Approximate values from a learned model for known or invented materials (not simulated directly):

When the junction between LaAlO3 and KTaO3 grown on KTaO3(001) is calculated with an ML model of a dielectric-dependent hybrid + spin-orbit coupling (remark: this method failed a lab check), the conduction-band offset (second layer minus the first layer) is -1.6 eV. We ran an ML model of a dielectric-dependent hybrid + spin-orbit coupling on the junction between KNb0.25Sb0.75O3 and PbTiO3 grown on LaScO3(001) (remark: this method failed a lab check) and found that its conduction-band offset (second layer minus the first layer) is 1.1 eV. We ran an ML model of a dielectric-dependent hybrid + spin-orbit coupling on the junction between SrTiO3 and YScO3 grown on Sr0.5Pb0.5SnO3(001) (remark: this method failed a lab check) and found that its conduction-band offset (second layer minus the first layer) is 2.8 eV. We ran an ML model of a dielectric-dependent hybrid + spin-orbit coupling on the junction between BaTiO3 and LaGa0.25Sc0.75O3 grown on SrTiO3(001) (remark: this method failed a lab check) and found that its conduction-band offset (second layer minus the first layer) is 3.0 eV. When the junction between β-Al0.5Ga1.5O3 and β-Al0.5In0.25Ga1.25O3 grown on β-Al0.5Ga1.5O3(−201) is calculated with an ML model of a dielectric-dependent hybrid + spin-orbit coupling (remark: this method failed a lab check), the conduction-band offset (second layer minus the first layer) is -0.1 eV. When the junction between β-Al0.5Ga1.5O3 and β-Al0.75In0.5Ga0.75O3 grown on β-Al0.75In0.5Ga0.75O3(−201) is calculated with an ML model of a dielectric-dependent hybrid + spin-orbit coupling (remark: this method failed a lab check), the conduction-band offset (second layer minus the first layer) is 0.0 eV. When the junction between SrHf0.5Ti0.5O3 and BaTiO3 grown on La0.5Y0.5ScO3(001) is calculated with an ML model of a dielectric-dependent hybrid + spin-orbit coupling (remark: this method failed a lab check), the conduction-band offset (second layer minus the first layer) is -1.0 eV. When Sr0.5Ca0.5HfO3/BaZr0.25Ti0.75O3 on CaZrO3(001) is calculated with an ML model of a dielectric-dependent hybrid + spin-orbit coupling (remark: this method failed a lab check), the conduction-band offset (second layer minus the first layer) is -2.5 eV. When BaSn0.25Ti0.75O3/NaTaO3 on SrTiO3(001) is calculated with an ML model of a dielectric-dependent hybrid + spin-orbit coupling (remark: this method failed a lab check), the conduction-band offset (second layer minus the first layer) is 0.5 eV. We ran an ML model of a dielectric-dependent hybrid + spin-orbit coupling on SrHfO3/PbZr0.25Sn0.75O3 on PbHf0.5Sn0.5O3(001) (remark: this method failed a lab check) and found that its conduction-band offset (second layer minus the first layer) is -1.8 eV. We ran an ML model of a dielectric-dependent hybrid + spin-orbit coupling on the junction between β-Al1.5In0.5O3 and β-In0.25Ga1.75O3 grown on β-Al0.75In0.5Ga0.75O3(−201) (remark: this method failed a lab check) and found that its conduction-band offset (second layer minus the first layer) is -1.0 eV. When the junction between PbSn0.75Ti0.25O3 and BaHf0.75Sn0.25O3 grown on SrHfO3(001) is calculated with an ML model of a dielectric-dependent hybrid + spin-orbit coupling (remark: this method failed a lab check), the conduction-band offset (second layer minus the first layer) is 2.0 eV.